Machine-learning estimates for known or invented materials:

With ML-HSE06+D3, we obtain for LaSrSe3 in No. 148 an estimated E_gap of 1.94 eV.
Calculations on ZnAl2SiN4 in Pc with ML-DD-r2SCANH with spin-orbit coupling yield an estimated E_gap of 6.15 eV.
Calculations on BaZnF4 in Cmc21 with ML-HSE06 yield an estimated E_gap of 7.06 eV.
With ML-HSE06, we obtain for ErNi10PtWAu in R-3 (remark: 4f levels left out) an estimated E_gap of 0.00 eV.
With ML-HSE06, we obtain for Y4PtGaZr4 in No. 12 an estimated E_gap of 0.00 eV.
Calculations on CrSi3 in No. 180 with ML-HSE06 yield an estimated E_gap of 0.58 eV.
With ML-HSE06, we obtain for C20H38P2O8 in No. 2 an estimated E_gap of 6.42 eV.
Calculations on La6Zn4O13 in No. 46 with ML-HSE06 yield an estimated E_gap of 2.50 eV.
Calculations on Ba2SiTe5 in No. 8 with ML-HSE06 yield an estimated E_gap of 0.72 eV.
Calculations on Na4In6Pb5S16 in C2221 with ML-HSE06 yield an estimated E_gap of 2.33 eV.
Calculations on CsTaW3Se2S6 in No. 194 with ML-HSE06 with spin-orbit coupling yield an estimated E_gap of 1.89 eV.
Calculations on K3MnY2Se6 in No. 43 with ML-HSE06 yield an estimated E_gap of 0.12 eV.